AlGaAs2 (001)/TiC interface by ML-r²SCAN => energy per unit interface area 0.8 J m⁻²
ZnO (0001)/Nb3Ir interface by ML-r²SCAN => energy per unit interface area -1.1 J m⁻²
InAs (100)/Hf2Ga3 interface by ML-r²SCAN => energy per unit interface area 0.5 J m⁻²
PdBi2 on F-terminated diamond(110) by ML-r²SCAN => energy per unit interface area -4.2 J m⁻²
WB on AlGaN2(000-1) by ML-r²SCAN => energy per unit interface area 2.1 J m⁻²
Cd2SeTe (001)/Sn interface by ML-r²SCAN => energy per unit interface area 0.3 J m⁻²
Cd2SeTe (110)/Pb interface by ML-r²SCAN => energy per unit interface area 0.3 J m⁻²
NiGe on β-Ga2O3(010) by ML-r²SCAN => energy per unit interface area 1.7 J m⁻²
Si (100)/CuTe interface, with P segregated at the interface by ML-r²SCAN => energy per unit interface area 0.4 J m⁻²
AlP (001)/Yb3Ge5 interface by ML-r²SCAN => energy per unit interface area 0.4 J m⁻²
GaN (000-1)/PdGe interface by ML-r²SCAN => energy per unit interface area 1.6 J m⁻²
PtSn on CdTe(001) by ML-r²SCAN => energy per unit interface area 0.8 J m⁻²